Estimated by a model fitted to DFT

When L12 VIr₃(100) deposited on hexagonal ZnO(112̄0) is calculated with estimated r²SCAN+rVV10 (remark: this method failed a lab check: work of separation), the work of interfacial separation is 3.21 J/m².
We ran estimated r²SCAN+rVV10 on Im-3m W(110) on Pm-3m TiIr3(110) and found that its work of interfacial separation is 5.8 J/m².
When CsCl-type SmRh(100) deposited on orthorhombic BeSiN₂(100) is calculated with estimated r²SCAN+rVV10 (remark: this method failed a lab check: work of separation), the work of interfacial separation is 2.85 J/m².
We ran estimated r²SCAN+rVV10 on CaCu5-type ThIr₅(0001) deposited on tetragonal Sr₂ZnN₂(001) (remark: this method failed a lab check: work of separation) and found that its work of interfacial separation is 2.17 J/m².
We ran estimated r²SCAN+rVV10 on L12 Ni₃Si(111) deposited on tetragonal HfSiS(001) and found that its work of interfacial separation is 1.28 J/m².
We ran estimated r²SCAN+rVV10 on I4/mmm Sr2TiO4(001) on I4/mcm BaTe2(101) and found that its work of interfacial separation is 0.49 J/m².
We ran estimated r²SCAN+rVV10 on CuAu(101) on an Al-ended AlB₂(0001) substrate (remark: this method has passed no lab check, and failed one on pairs that react) and found that its work of separation (WoS) is 2.88 J/m².
When tetragonal Ta₂B(211) deposited on cubic TiN(100) is calculated with estimated r²SCAN+rVV10, the work of interfacial separation is 2.51 J/m².
We ran estimated r²SCAN+rVV10 on TiSi₂(010) (Cmcm) deposited on cubic Fe(110) and found that its work of interfacial separation is 4.55 J/m².
When hexagonal ZrNi₃(101̄1) deposited on tetragonal MnF₂(100) is calculated with estimated r²SCAN+rVV10 (remark: this method failed a lab check: work of separation), the work of interfacial separation is 1.92 J/m².
We ran estimated r²SCAN+rVV10 on trigonal SiO₂(101̄1) deposited on tetragonal Ca₄Sb₂O(001) and found that its work of interfacial separation is 1.65 J/m².
We ran estimated r²SCAN+rVV10 on Pnma YAlO3(001) on R-3m KLaO2(10-14) and found that its work of interfacial separation is 0.94 J/m².
We ran estimated r²SCAN+rVV10 on fcc Pb(110) deposited on orthorhombic Y₃TaO₇(100) (remark: this method failed a lab check: work of separation) and found that its work of interfacial separation is 0.66 J/m².
We ran estimated r²SCAN+rVV10 on P21/c HfO2(111) on I4/mcm KInTe2(110) and found that its work of interfacial separation is 0.44 J/m².
We ran estimated r²SCAN+rVV10 on orthorhombic Fe₃C(010) deposited on D022 NbGa₃(101) and found that its work of interfacial separation is 3.97 J/m².
When Au(111) on a N-ended Ta₂N(0001) substrate is calculated with estimated r²SCAN+rVV10 (remark: this method has passed no lab check, and failed one on pairs that react), the work of separation (WoS) is 1.33 J/m².